Approximate values: calculated results with some random noise added.

For S in place of Ge or Si at the interface of Ge on Si(001) (1.69×10¹⁴ per cm²), approximate HSE06 gives the impurity energy in bulk germanium relative to bulk silicon as -0.05 eV.
We report the approximate r2SCAN work per unit area to separate the interface without relaxation for the a-Al2O3–BiLa interface (remark: a learned potential made the glass) as about 1.33 J/m².
Property: conduction band discontinuity ΔE_c (positive if higher in Zn0.8125Mg0.1875S0.4375Se0.5625); system: GaAs/Zn0.8125Mg0.1875S0.4375Se0.5625 on GaAs(110) (remark: this method failed a lab check: barrier for electrons); approximate HSE06+SOC value: 0.21 eV.
With approximate r²SCAN (VASP, relaxed), the electron injection barrier shift for substitutional Se on Si site 1 (1 Ge and 3 Si neighbours) in plane 2 of the a-Ti0.50(Si,Ge)0.50/Si0.5Ge0.5 contact (wide sample 3) is about -0.20 eV.
Within approximate r²SCAN+rVV10, the energy per unit area to separate the interface into unrelaxed slabs for the niobium nitride (100)/zirconium diselenide monolayer junction comes to 1.69 J/m².
According to approximate r2SCAN, the (+1/0) defect level above the top of the valence band for C incorporated on the O sublattice neighboring Ca incorporated on the Hf sublattice (C_O–Ca_Hf) in monoclinic HfO2 (remark: the host may rearrange around C_O–Ca_Hf(+1)) equals about 2.44 eV.
Approximate HSE06 pairing energy (Fermi level at the conduction band minimum, energy released on pairing) for Zr incorporated on the Si sublattice neighboring a Na interstitial defect (Zr_Si–Na_i) in α-quartz SiO2 (P3221, trigonal) (remark: the host may rearrange around Zr_Si–Na_i(-1); the host may rearrange around Na_i(-1)): about 0.58 eV.
Approximate r2SCAN 3D migration barrier for migration of the Pt_Ir–V_Ir pair in Ir: about 2.0 eV.
Approximate r2SCAN migration barrier E_m in the [0 0 1] direction for diffusion of interstitial Cl in HfSiO4 (I41/amd, tetragonal, zircon-type, q = +1) (remark: The lowest form's or the saddle's largest moves, in the smaller cell and then in HSE06, add up to over 0.8 Å, so HSE06's value is less sure): about 0.10 eV.
The short answer is that the approximate HSE06+SOC conduction band discontinuity ΔE_c (positive if higher in In0.9375Al0.0625As) for AlSb/In0.9375Al0.0625As on InAs(001) is about -1.38 eV.
Result for substitutional Tl on Ge or Si sites at the Si0.5Ge0.5/Si(111) interface (1.95×10¹⁴/cm²) (remark: the alloy is an ordered stand-in), approximate r2SCAN level, segregation energy from bulk Si: about -0.2 eV.
Entry for gallium incorporated in the film on the silicon site surrounded by 5 titanium and 3 silicon atoms (site 5) in sample 1 of silicon contacted with amorphous Ti0.50Si0.50: approximate r²SCAN (VASP, unrelaxed) dopant segregation energy referenced to the bulk = about -0.76 eV.
Going by approximate HSE06, the (0/-1) defect level above the top of the valence band for Mg on B's site next to Si on B's site in h-BN (P63/mmc) (remark: the host may rearrange around Mg_B–Si_B(-1)) should be about 4.19 eV.
For In incorporated on the Ga sublattice neighboring O incorporated on the As sublattice (In_Ga–O_As) in GaAs (remark: the host may rearrange around O_As(-1)), the approximate r2SCAN pairing energy ((In_Ga-O_As)^{-1} from In_Ga^{0} + O_As^{-1}, energy released on pairing) is 0.36 eV.
With the approximate r²SCAN with HSE06 band edges functional, the electron barrier height for silicon(111) with an Y3Si5 overlayer, with segregated Ti (remark: this method failed its lab check) works out to 0.00 eV.
